ML-HSE06 + spin-orbit coupling predicts that the junction between In0.875Al0.125P0.9375Sb0.0625 and AlAsSb (43.75% Sb) on InP(001) (remark: this method failed a lab check) has a conduction-band edge of the second layer above that of the first layer of 0.47 eV. ML-HSE06 + spin-orbit coupling predicts that the junction between InGaSb (68.75% In) and InP on GaSb(001) (remark: this method failed a lab check) has a conduction-band edge of the second layer above that of the first layer of -0.27 eV. ML-HSE06 + spin-orbit coupling gives the junction between In0.875Al0.125As0.8125Sb0.1875 and Cd0.5625Mg0.4375S0.0625Se0.9375 on GaSb(110) (remark: this method failed a lab check) a conduction-band edge of the second layer above that of the first layer of 0.43 eV. ML-HSE06 + spin-orbit coupling gives the junction between InGaP (50% In) and InGaP (25% In) on GaAs(001) (remark: this method failed a lab check) a conduction-band edge of the second layer above that of the first layer of 0.07 eV. ML-HSE06 + spin-orbit coupling predicts that the junction between GaAsP (87.5% P) and AlGaAs (37.5% Al) on GaAs0.375P0.625(001) (remark: this method failed a lab check) has a conduction-band edge of the second layer above that of the first layer of 0.03 eV. ML-HSE06 + spin-orbit coupling gives the junction between In0.625Al0.125Ga0.25As and In0.0625Ga0.9375As0.3125Sb0.6875 on InP(001) (remark: this method failed a lab check) a conduction-band edge of the second layer above that of the first layer of 0.48 eV. ML-HSE06 + spin-orbit coupling predicts that Si0.1875Ge0.8125/Si0.03125Ge0.96875 on GaAs(001) (remark: this method failed a lab check) has a conduction-band edge of the second layer above that of the first layer of -0.02 eV. ML-HSE06 + spin-orbit coupling predicts that the junction between InAlSb (25% In) and In0.25Al0.5Ga0.25Sb on InAs0.75Sb0.25(001) (remark: this method failed a lab check) has a conduction-band edge of the second layer above that of the first layer of -0.19 eV. ML-HSE06 + spin-orbit coupling predicts that GaAs0.375Sb0.625/In0.625Al0.375As0.5Sb0.5 on GaAs(001) (remark: this method failed a lab check) has a conduction-band edge of the second layer above that of the first layer of -0.23 eV. ML-HSE06 + spin-orbit coupling gives InAs0.9375Sb0.0625/Cd0.125Mg0.875S on GaAs(001) (remark: this method failed a lab check) a conduction-band edge of the second layer above that of the first layer of 1.06 eV. ML-HSE06 + spin-orbit coupling gives the junction between InAsP (18.75% P) and In0.6875Ga0.3125As0.5P0.5 on GaSb(110) (remark: this method failed a lab check) a conduction-band edge of the second layer above that of the first layer of -0.01 eV. ML-HSE06 + spin-orbit coupling gives the junction between In0.1875Al0.125Ga0.6875Sb and InAlSb (12.5% In) on In0.6875Ga0.3125As(001) (remark: this method failed a lab check) a conduction-band edge of the second layer above that of the first layer of 0.06 eV. ML-HSE06 + spin-orbit coupling gives the junction between GaAsP (18.75% P) and In0.75Al0.1875Ga0.0625As on InP(001) (remark: this method failed a lab check) a conduction-band edge of the second layer above that of the first layer of -0.21 eV. ML-HSE06 + spin-orbit coupling gives the junction between AlSb and InAlSb (25% In) on In0.375Ga0.625Sb(001) (remark: this method failed a lab check) a conduction-band edge of the second layer above that of the first layer of 0.10 eV. ML-HSE06 + spin-orbit coupling predicts that the junction between InPSb (31.25% Sb) and In0.125Al0.875As0.125P0.0625Sb0.8125 on Al0.5Ga0.5Sb(001) (remark: this method failed a lab check) has a conduction-band edge of the second layer above that of the first layer of 0.95 eV. ML-HSE06 + spin-orbit coupling gives In0.1875Ga0.8125Sb/AlAs0.375Sb0.625 on InAs(001) (remark: this method failed a lab check) a conduction-band edge of the second layer above that of the first layer of 0.26 eV. ML-HSE06 + spin-orbit coupling predicts that the junction between GaAsP (50% P) and MgS on GaP(001) (remark: this method failed a lab check) has a conduction-band edge of the second layer above that of the first layer of 0.07 eV. ML-HSE06 + spin-orbit coupling gives the junction between InAsSb (12.5% Sb) and In0.3125Al0.3125Ga0.375Sb on GaSb(001) (remark: this method failed a lab check) a conduction-band edge of the second layer above that of the first layer of 1.13 eV. ML-HSE06 + spin-orbit coupling gives the junction between In0.3125Ga0.6875As0.4375P0.5625 and GaAs on GaAs(001) (remark: this method failed a lab check) a conduction-band edge of the second layer above that of the first layer of -0.02 eV. ML-HSE06 + spin-orbit coupling predicts that the junction between InGaAs (12.5% In) and AlGaAs (18.75% Al) on GaAs0.75P0.25(001) (remark: this method failed a lab check) has a conduction-band edge of the second layer above that of the first layer of 0.28 eV. ML-HSE06 + spin-orbit coupling predicts that the junction between CdS0.375Se0.5625Te0.0625 and MgSeTe (18.75% Te) on Hg0.0625Zn0.9375Te(001) (remark: this method failed a lab check) has a conduction-band edge of the second layer above that of the first layer of 1.24 eV. ML-HSE06 + spin-orbit coupling gives the junction between InGaAs (6.25% In) and GaP on Ge(110) (remark: this method failed a lab check) a conduction-band edge of the second layer above that of the first layer of 0.19 eV. ML-HSE06 + spin-orbit coupling gives ZnO/Mg0.25Cd0.0625Zn0.6875O on In0.3125Al0.6875N(0001) (remark: this method failed a lab check) a conduction-band edge of the second layer above that of the first layer of 0.18 eV. ML-HSE06 + spin-orbit coupling gives In0.25Al0.25Ga0.5Sb/In0.5Al0.5Sb on In0.5Al0.5Sb(001) (remark: this method failed a lab check) a conduction-band edge of the second layer above that of the first layer of 0.33 eV. ML-HSE06 + spin-orbit coupling predicts that the junction between GaP and GaAsP (43.75% P) on GaAs(001) (remark: this method failed a lab check) has a conduction-band edge of the second layer above that of the first layer of 0.24 eV. ML-HSE06 + spin-orbit coupling predicts that the junction between In0.5Al0.25Ga0.25As and Ge on InP(001) (remark: this method failed a lab check) has a conduction-band edge of the second layer above that of the first layer of -0.10 eV. ML-HSE06 + spin-orbit coupling predicts that the junction between SiSn (3.125% Sn) and MgSe on Si0.5Ge0.5(001) (remark: this method failed a lab check) has a conduction-band edge of the second layer above that of the first layer of 0.58 eV. ML-HSE06 + spin-orbit coupling gives the junction between In0.25Ga0.75As0.25Sb0.75 and InAlP (75% In) on InAs(001) (remark: this method failed a lab check) a conduction-band edge of the second layer above that of the first layer of 0.17 eV. ML-HSE06 + spin-orbit coupling gives the junction between CdZnO (12.5% Cd) and AlGaN (37.5% Al) on AlN(10−10) (remark: this method failed a lab check) a conduction-band edge of the second layer above that of the first layer of 1.14 eV. ML-HSE06 + spin-orbit coupling gives the junction between AlAsP (6.25% P) and In0.625Al0.375As0.125P0.875 on GaAs(001) (remark: this method failed a lab check) a conduction-band edge of the second layer above that of the first layer of 0.17 eV. ML-HSE06 + spin-orbit coupling gives AlP/In0.3125Al0.5Ga0.1875As0.25P0.75 on GaAs(001) (remark: this method failed a lab check) a conduction-band edge of the second layer above that of the first layer of 0.47 eV. ML-HSE06 + spin-orbit coupling predicts that Al0.25Ga0.75As/Al0.375Ga0.625As on GaP(001) (remark: this method failed a lab check) has a conduction-band edge of the second layer above that of the first layer of -0.07 eV.